| formula | functional | result |
|---|---|---|
| orthorhombic Zn$_2$SnO$_4$(101) [spinel (111)] covered by cubic SrO(100) | ML-r2SCAN+rVV10 with HSE06 band edges | valence band offset ΔE$_v$ (positive if lower in Zn$_2$SnO$_4$) 0.6 eV |
| Pm-3m SrTiO3(110) on F-43m CdS(110) | ML-r2SCAN+rVV10 with HSE06 band edges | valence band offset ΔE$_v$ (positive if lower in CdS) -1.1 eV |
| hexagonal MoSe$_2$(0001) covered by cubic PbTe(110) | ML-r2SCAN+rVV10 with HSE06 band edges | valence band offset ΔE$_v$ (positive if lower in MoSe$_2$) 0.5 eV |
| cubic Si(111) covered by hexagonal MoS$_2$(0001) | ML-r2SCAN+rVV10 with HSE06 band edges | valence band offset ΔE$_v$ (positive if lower in Si) -0.1 eV |
| orthorhombic CaSO$_4$(010) covered by rhombohedral RbYS$_2$(11-20) | ML-r2SCAN+rVV10 with HSE06 band edges | valence band offset ΔE$_v$ (positive if lower in CaSO$_4$) 3.1 eV |
| orthorhombic KAs(001) covered by sulvanite-type Cu$_3$VSe$_4$(110) | ML-r2SCAN+rVV10 with HSE06 band edges | valence band offset ΔE$_v$ (positive if lower in KAs) -0.9 eV |
| monoclinic Nb$_2$O$_5$(111) covered by tetragonal HgCdTe$_2$(100) [zincblende (110)] | ML-r2SCAN+rVV10 with HSE06 band edges | valence band offset ΔE$_v$ (positive if lower in Nb$_2$O$_5$) 3.0 eV |
| cubic InP(110) covered by α-BiTaO$_4$(110), lattice match 3 | ML-r2SCAN+rVV10 with HSE06 band edges | valence band offset ΔE$_v$ (positive if lower in InP) -2.3 eV |
| rhombohedral MgTiO$_3$(10-14) covered by cubic InAs(110), lattice match 2 | ML-r2SCAN+rVV10 with HSE06 band edges | valence band offset ΔE$_v$ (positive if lower in MgTiO$_3$) 3.5 eV |
| orthorhombic Au$_2$O$_3$(110) covered by orthorhombic CrSBr(001) | ML-r2SCAN+rVV10 with HSE06 band edges | valence band offset ΔE$_v$ (positive if lower in Au$_2$O$_3$) -0.2 eV |
| TiO$_2$(100) [P4$_2$/mnm] covered by tetragonal YPO$_4$(100) | ML-r2SCAN+rVV10 with HSE06 band edges | valence band offset ΔE$_v$ (positive if lower in TiO$_2$) -0.9 eV |
| F-43m GaAs(100) on R-3m Ca2PI(10-14), fit 2 | ML-r2SCAN+rVV10 with HSE06 band edges | valence band offset ΔE$_v$ (positive if lower in Ca$_2$PI) 0.7 eV |
| Cmce LaOS(201) on I-42d CuInS2(101) | ML-r2SCAN+rVV10 with HSE06 band edges | valence band offset ΔE$_v$ (positive if lower in CuInS$_2$) 0.0 eV |
| orthorhombic CaBr$_2$(010) covered by tetragonal BaO$_2$(001) | ML-r2SCAN+rVV10 with HSE06 band edges | valence band offset ΔE$_v$ (positive if lower in CaBr$_2$) 1.9 eV |
| trigonal CaSb$_2$O$_6$(10-11) covered by tetragonal InPS$_4$(100) | ML-r2SCAN+rVV10 with HSE06 band edges | valence band offset ΔE$_v$ (positive if lower in CaSb$_2$O$_6$) 1.9 eV |
| 4H SiC(0001)A covered by monoclinic V$_2$O$_5$(001) | ML-r2SCAN+rVV10 with HSE06 band edges | valence band offset ΔE$_v$ (positive if lower in SiC) -0.7 eV |
| stannite Cu$_2$CdGeTe$_4$(110) covered by hexagonal AcBr$_3$(10-11) | ML-r2SCAN+rVV10 with HSE06 band edges | valence band offset ΔE$_v$ (positive if lower in Cu$_2$CdGeTe$_4$) -2.4 eV |
| tetragonal BaAl$_2$Te$_4$(100) covered by cubic Si(100) | ML-r2SCAN+rVV10 with HSE06 band edges | valence band offset ΔE$_v$ (positive if lower in BaAl$_2$Te$_4$) 1.0 eV |
| rhombohedral RbLaO$_2$(10-14) covered by orthorhombic YCuS$_2$(100), lattice match 2 | ML-r2SCAN+rVV10 with HSE06 band edges | valence band offset ΔE$_v$ (positive if lower in RbLaO$_2$) 0.7 eV |
| Pca21 HfO2(100) on Pnma Sr2Sn(100) | ML-r2SCAN+rVV10 with HSE06 band edges | valence band offset ΔE$_v$ (positive if lower in Sr$_2$Sn) -5.2 eV |
| tetragonal SnF$_4$(001) covered by tetragonal CuBSe$_2$(110) | ML-r2SCAN+rVV10 with HSE06 band edges | valence band offset ΔE$_v$ (positive if lower in SnF$_4$) 5.0 eV |
| cubic BaSnO$_3$(100) covered by tetragonal ZrO$_2$(101) | ML-r2SCAN+rVV10 with HSE06 band edges | valence band offset ΔE$_v$ (positive if lower in BaSnO$_3$) -0.5 eV |
| hexagonal BeO(10-10) covered by tetragonal SnF$_4$(001) | ML-r2SCAN+rVV10 with HSE06 band edges | valence band offset ΔE$_v$ (positive if lower in BeO) -3.6 eV |
| monoclinic HfZrO$_4$(001) [ferroelectric hafnia (100)] covered by tetragonal NaMgAs(101) | ML-r2SCAN+rVV10 with HSE06 band edges | valence band offset ΔE$_v$ (positive if lower in HfZrO$_4$) 4.0 eV |